# ML estimates (not first-principles results)

Formula & Symmetry & System & Theory & Result \\
\hline
TiTaC$_{2}$ & P4$_{2}$/mmc, no. 131 & (111)-oriented surface & ML-r2SCAN meta-GGA & r²SCAN ΔE$_{ads}$(C) 2.50 eV \\
K$_{3}$AsS$_{3}$ & P2$_{1}$/m, no. 11 & (001)-oriented surface & ML-r2SCAN+rVV10 & IP 4.06 eV \\
Zn5P2Se2 & P-4m2 & (110) surface & ML-r2SCAN meta-GGA & surface energy γ 0.46 J/m^2 \\
BaGa$_{2}$B$_{2}$Se$_{7}$ & Cmcm, no. 63 & (110)-oriented surface & ML-r2SCAN+rVV10 & IP 5.74 eV \\
Mg$_{8}$Sc$_{6}$Pd$_{2}$Ru$_{5}$Rh$_{2}$ & P$\bar{6}$2m, no. 189 & (11$\bar{2}$0)-oriented surface & ML-RPBE & CO adsorption energy (RPBE) -1.94 eV \\
CdTi$_{2}$Se$_{3}$ & P6$_{3}$/mmc, no. 194 & - & ML-r2SCAN meta-GGA & formation energy per atom -1.02 eV/atom \\
ZnGa$_{2}$SiP$_{4}$ & I$\bar{4}$, no. 82 & - & ML-r2SCAN+rVV10, quasi-harmonic to first order & α$_{V}$/3 at room temperature (r2SCAN) 5.0 ppm/K \\
amorphous Ta47Si37Al9Zr7 oxide & - & - & an ML model of a learned potential & mass density ρ$_{m}$ 4.68 g cm⁻³ \\